Calculated results with some random noise added

compound	symmetry	system	theory	remark	result
monoclinic hafnium(IV) oxide	-	Mg atom occupying a Hf lattice site paired with a W atom occupying a Hf lattice site	approximate HSE	-	E_bind for neutral pair from neutral constituents (isolated defects minus complex) 4.97 eV
monoclinic zirconium(IV) oxide	-	Al atom occupying a Zr lattice site paired with a vacancy on the O sublattice	approximate HSE	-	E_bind for (Al(Zr)-V(O)) (q = -1) from Al(Zr) (q = -1) + V(O) (q = 0) (isolated defects minus complex) 0.43 eV
diamond cubic elemental silicon	Fd-3m, #227	substitutional As impurity paired with Cl at an interstitial site	approximate HSE	-	E_bind for neutral pair from neutral constituents (isolated defects minus complex) 0.7 eV
hexagonal lanthanum sesquioxide	P-3m1, #164	Sr atom occupying a La lattice site paired with a Sr atom occupying a La lattice site	approximate HSE	the host may rearrange around Sr_La–Sr_La(0)	E_bind for (Sr(La)-Sr(La)) (q = 0) from Sr(La) (q = 0) + Sr(La) (q = 0) (isolated defects minus complex) 1.29 eV
low quartz (silicon(IV) oxide)	-	Ge atom occupying a Si lattice site paired with F at an interstitial site	approximate HSE	Ge_Si–F_i(+1) can rearrange into a lower defect; Ge_Si–F_i can rearrange into a lower defect; F_i(+1) can rearrange into a lower defect; F_i can rearrange into a lower defect	E_bind for (Ge(Si)-Fᵢ) (q = +1) from Ge(Si) (q = 0) + Fᵢ (q = +1) (isolated defects minus complex) 0.01 eV
wurtzite aluminium nitride	-	Ge atom occupying an Al lattice site paired with a vacancy on the N sublattice	approximate HSE	Ge_Al–v_N(-4) may not be converged	E_bind for n-type limit, EF = Ec (isolated defects minus complex) 3.27 eV
wurtzite gallium mononitride	-	Ca atom occupying a Ga lattice site paired with H at an interstitial site	approximate HSE	-	E_bind for neutral pair from neutral constituents (isolated defects minus complex) 4.06 eV
zinc-blende InP	F-43m	Be on In's site next to Cd on In's site	approximate HSE	-	E_bind for (Be(In)-Cd(In)) (q = -2) from Be(In) (q = -1) + Cd(In) (q = -1) (isolated defects minus complex) -0.3 eV
zircon (ZrSiO₄)	-	La atom occupying a Zr lattice site paired with a N atom occupying an O lattice site	approximate HSE	La_Zr–N_O(+5) may not be converged; the host may rearrange around La_Zr–N_O(+5); N_O(+5) can rearrange into a lower defect; N_O(+5) may not be converged; the host may rearrange around N_O(+5)	E_bind for (La(Zr)-N(O)) (q = +5) from La(Zr) (q = 0) + N(O) (q = +5) (isolated defects minus complex) 0.95 eV
alpha-Al2O3	R-3c	C on O's site next to Zn on Al's site	approximate HSE	C_O–Zn_Al(+5) may not be converged; the host may rearrange around C_O–Zn_Al(+5); C_O(+6) may not be converged	E_bind for (C(O)-Zn(Al)) (q = +5) from C(O) (q = +6) + Zn(Al) (q = -1) (isolated defects minus complex) 3.61 eV
carbon (C)	Fd-3m, #227	substitutional B impurity paired with a substitutional Be impurity	approximate HSE	-	E_bind for (B(C)-Be(C)) (q = -2) from B(C) (q = -1) + Be(C) (q = -1) (isolated defects minus complex) -1.08 eV
4H-SiC	P63mc	Cl on C's site next to Sc on Si's site	approximate HSE	-	E_bind for n-type limit, EF = Ec (isolated defects minus complex) 0.9 eV
rutile tin(IV) oxide	-	Sb atom occupying a Sn lattice site paired with a vacancy on the Sn sublattice	approximate HSE	the host may rearrange around Sb_Sn–v_Sn(0); Sb_Sn–v_Sn can rearrange into a lower defect; v_Sn(0) can rearrange into a lower defect; the host may rearrange around v_Sn(0); v_Sn can rearrange into a lower defect	E_bind for neutral pair from neutral constituents (isolated defects minus complex) 2.17 eV
β-trisilicon tetranitride	-	O atom occupying a N lattice site paired with a Si-on-N antisite	approximate HSE	-	E_bind for (O(N)-Si(N)) (q = +2) from O(N) (q = +1) + Si(N) (q = +1) (isolated defects minus complex) -0.77 eV
cubic boron monoarsenide	F-43m, #216	vacancy on the B sublattice paired with H at an interstitial site	approximate HSE	-	E_bind for n-type limit, EF = Ec (isolated defects minus complex) 1.51 eV
bixbyite In2O3	Ia-3	Hf on In's site next to Mo on In's site	approximate HSE	-	E_bind for n-type limit, EF = Ec (isolated defects minus complex) -0.5 eV